Estimates, from a fitted model

For each compound: ML-estimated C44 [GPa]; ML-estimated formation enthalpy per atom [eV atom⁻¹]; ML-estimated volume modulus [GPa]; ML-estimated linear thermal expansivity [10⁻⁶/K]; ML-estimated T_m [K]
GeV, 100 -0.34 146 12 1600
HfTi2, 44 -0.03 103 7.3 1900
cubic Er2Zr2O7 [Fd-3m], 90 -3.84 171 9 2500
Rb2AgBiBr6, 7.7 -1.22 23.4 25 780
Pd0.92Ir0.08, 80 0.04 200 12 1700
Ce0.56Y0.44, 21 -0.05 27.2 7.7 1000
cubic Co3CaNb2O9 [Pm-3m], 67 -2.35 162 10 1800
cubic KCaF3 [Pm-3m], 20 -3.73 50 21 1400
Ta2Mo5Si, 120 -0.29 261 6.6 2600
Al3Ag10F19, 16 -2.16 68 19 890
KC3, 4.7 0.11 26.6 26 1100
Hf0.99Zr0.01, 55 -0.06 111 6.0 2400
CaWRuO6, 47 -2.17 106 9 1500
TlAsCl6, 7.4 -0.76 13.3 32 420
Pt12Zr, 90 -0.26 263 9 2000
hexagonal PrAuBi [P6_3/mmc], 39 -0.81 72 14 1500
YCoAs, 76 -0.97 111 12 1700
LaP9, 29 -0.45 43.3 10 1100
V0.89Cr0.11, 34 -0.03 168 9 2000
Gd0.15Dy0.85Br3, 7.6 -2.16 20.0 22 970
F2, 1.7 -0.22 4.01 44 78
PbMg0.6Nb0.4O3, 68 -2.14 109 10 1500
Cd2Sn, 16 -0.01 45.9 22 520
CuRuO3, 63 -0.99 202 8.0 1300